ZnCu3Pd in P4/m, no. 83; ML-r2SCAN; reflectance (λ = 550 nm) 63.2 %
RuIr3Sn2 in P-3c1, no. 165; ML-r2SCAN; reflectance (λ = 550 nm) 59.5 %
Al2AgLa8 in P-6m2, no. 187; ML-r2SCAN; reflectance (λ = 550 nm) 67.7 %
In5Au2K3 in Ibam, no. 72; ML-r2SCAN; reflectance (λ = 550 nm) 56.8 %
Li6Mg3Hg3Ge3Pd2 in Fm-3m, no. 225; ML-r2SCAN; reflectance (λ = 550 nm) 49.5 %
Ba4RhGa3 in Pmm2; ML-r2SCAN; reflectance (λ = 550 nm) 47.6 %
Ga4AuTi in P6/mmm, no. 191; ML-r2SCAN; reflectance (λ = 550 nm) 57.1 %
Pd6Y2P in R-3m, no. 166; ML-r2SCAN; reflectance (λ = 550 nm) 49.9 %
Hf2Zr2Al3ZnPd8 in F222; ML-r2SCAN; reflectance (λ = 550 nm) 48.5 %
ZrHf5Ge4 in P4/mmm, no. 123; ML-r2SCAN; reflectance (λ = 550 nm) 47.8 %
Zn2Ag5Ni in Pbam, no. 55; ML-r2SCAN; reflectance (λ = 550 nm) 69.1 %
SnPd4Sr2Ge3 in P-4m2, no. 115; ML-r2SCAN; reflectance (λ = 550 nm) 67.6 %
CaIrGa in P4/nmm; ML-r2SCAN; reflectance (λ = 550 nm) 53.3 %
Ga4Ta2Zr in I4/mmm, no. 139; ML-r2SCAN; reflectance (λ = 550 nm) 49.3 %
InCu6Sc12 in Im-3, no. 204; ML-r2SCAN; reflectance (λ = 550 nm) 53.9 %
LaY2Cu2Al7 in R-3m; ML-r2SCAN; reflectance (λ = 550 nm) 60.3 %
Sr5In3 in P4mm, no. 99; ML-r2SCAN; reflectance (λ = 550 nm) 57.8 %
Ru2LaB6 in Immm, no. 71; ML-r2SCAN; reflectance (λ = 550 nm) 49.7 %
IAu10Zn2 in Fmmm; ML-r2SCAN; reflectance (λ = 550 nm) 64.3 %
YAlZnPdPt2Au2 in Fm-3m; ML-r2SCAN; reflectance (λ = 550 nm) 54.7 %
Ga4Rh2NiSr in C2, no. 5; ML-r2SCAN; reflectance (λ = 550 nm) 54.9 %
Zn2NiAs2 in Ibam, no. 72; ML-r2SCAN; reflectance (λ = 550 nm) 46.9 %
Ga3NiCu4Sr2 in P-4m2, no. 115; ML-r2SCAN; reflectance (λ = 550 nm) 66.1 %
CaYb3Ga4Cu4 in Imm2; ML-r2SCAN; reflectance (λ = 550 nm) 59.2 %
ScSiZn4 in P4/mmm; ML-r2SCAN; reflectance (λ = 550 nm) 57.0 %
Mg5ScCa4 in P4/mmm, no. 123; ML-r2SCAN; reflectance (λ = 550 nm) 57.3 %
InCo2Ba2Ge3 in Immm, no. 71; ML-r2SCAN; reflectance (λ = 550 nm) 43.8 %
Pd5Ge in Cmcm; ML-r2SCAN; reflectance (λ = 550 nm) 60.9 %
Au14Ag2In2Zr3Sr4 in P-4m2, no. 115; ML-r2SCAN; reflectance (λ = 550 nm) 56.4 %
In3Pd12Cr in P4/mmm, no. 123; ML-r2SCAN; reflectance (λ = 550 nm) 62.2 %
In3Ag2RhLa3 in P-62m, no. 189; ML-r2SCAN; reflectance (λ = 550 nm) 53.2 %
PtLa3Ta4 in Pmmm, no. 47; ML-r2SCAN; reflectance (λ = 550 nm) 58.6 %